Task: estimate the ML-HSE06 result for orthorhombic Ag2KBr3 in Cmcm, no. 63.
Answer: estimated band gap 3.15 eV

Q: What does ML-HSE06 give for monoclinic Si5H4Br2N4 in P21/c, no. 14?
A: The estimated band gap is 4.35 eV.

Q: What does ML-HSE06 give for TaRu2Te6 in C2/m?
A: The estimated band gap is 0.00 eV.

Task: estimate the ML-HSE06 result for rhombohedral Sn12Te5Se2S5 in R-3m, no. 166.
Answer: estimated band gap 0.00 eV

Task: estimate the ML-HSE06 result for tetragonal MnRb2Cl5 in I4mm, no. 107.
Answer: estimated band gap 1.99 eV

Q: What does ML-HSE06 give for tetragonal Ir2W5Ti3 in P4/mmm, no. 123?
A: The estimated band gap is 0.00 eV.

Task: estimate the ML-HSE06 result for C8H24Y2O20Se4 in P-1.
Answer: estimated band gap 5.61 eV

Q: What does ML-HSE06 give for rhombohedral In2Zn3MgTe7 in R3, no. 146?
A: The estimated band gap is 1.90 eV.

Q: What does ML-HSE06 give for triclinic AgCsS6 in P-1, no. 2?
A: The estimated band gap is 2.02 eV.

Q: What does ML-HSE06 give for trigonal SnVNb2Sc4Se in P-3m1, no. 164?
A: The estimated band gap is 0.00 eV.

Q: What does ML-HSE06 give for tetragonal SnUCaSb4 in I4/mcm, no. 140?
A: The estimated band gap is 0.00 eV.

Task: estimate the ML-DD-RSH-CAM with spin-orbit coupling result for CsCd2I5 in C2/c.
Answer: estimated band gap 3.93 eV